Properties predicted by machine learning for known or invented materials (not calculations)

Formula  Functional  Remark  Conduction band offset of Sr$_{0.5}$Pb$_{0.5}$HfO$_3$ with respect to LaSc$_{0.5}$Y$_{0.5}$O$_3$ [eV]
LaSc$_{0.5}$Y$_{0.5}$O$_3$/Sr$_{0.5}$Pb$_{0.5}$HfO$_3$, (001) orientation, at the in-plane lattice constant of KNbO$_3$  an ML model of a dielectric-dependent hybrid+SOC  this method failed a lab check  -2.09